# Neural-network predictions for real and hypothetical materials (not simulated directly)

Sr2MgFeO3Se in P4/nmm | ML-r2SCAN and PBEsol+U | optical dielectric constant 5.30
triclinic AlBa$_2$S$_4$ in P$\bar{1}$, #2 | ML-HSE06 | optical dielectric constant 4.44
AgIn$_5$Se$_8$(001) [P$\bar{4}$2m] grown on Si(110) [Fd$\bar{3}$m], fit 3 | ML-r2SCAN+rVV10 with HSE06 band edges | barrier height for holes going from AgIn$_5$Se$_8$ to Si -0.08 eV
GeSbS glass (atomic ratio Ge:Sb:S = 39:39:22) | ML-r2SCAN+rVV10 (remark: a learned potential made the glass) | mass density ρ$_m$ 5.08 g/cm³